# Predictions of a model fitted to DFT for real and hypothetical materials (not calculations)

ML-r²SCAN run on elemental silver (Ag) [P4132], single calcium impurity atom finished: heat of solution from its element = -0.45 eV
ML-r2SCAN+rVV10 run on antimony (Sb) [C2/m], single niobium impurity atom finished: heat of solution from its element = 1.28 eV
ML-r²SCAN run on rhenium (Re) [P63/mmc], single copper impurity atom finished: heat of solution from its element = 0.74 eV
ML-r²SCAN run on tin (Sn) [I41/amd], single ruthenium impurity atom finished: heat of solution from its element = 0.96 eV
ML-r²SCAN run on Pd [Fm-3m], dilute Ga solute finished: heat of solution from its element = -2.02 eV
ML-r²SCAN run on fcc zinc, single barium impurity atom finished: heat of solution from its element = 2.59 eV
ML-r²SCAN run on Ba [Fm-3m], dilute Zr solute finished: heat of solution from its element = 1.37 eV
ML-r²SCAN run on Ti [P63/mmc], dilute Sr solute finished: heat of solution from its element = 3.34 eV
ML-r²SCAN run on ruthenium metal (Ru) [P63/mmc], single titanium impurity atom finished: heat of solution from its element = -1.09 eV
ML-r2SCAN+rVV10 run on sodium (Na) [R-3m], single yttrium impurity atom finished: heat of solution from its element = 0.94 eV
ML-r²SCAN run on beta-tungsten, single gallium impurity atom finished: heat of solution from its element = 0.50 eV
ML-r²SCAN run on Mo [Im-3m], dilute Ir solute finished: heat of solution from its element = 0.34 eV